Output of a DFT surrogate.

crystal, space group, theory, remark, result
orthorhombic HfO4Sn, Aea2, ML-r2SCAN meta-GGA, -, modulus of rigidity 94 GPa
Si1−xGex (x = 0.875)/Si1−xGex (x = 0.1875) on a (110) Si substrate, -, ML-HSE06+SOC, this method failed a lab check, valence band offset of Si0.125Ge0.875 with respect to Si0.8125Ge0.1875 0.74 eV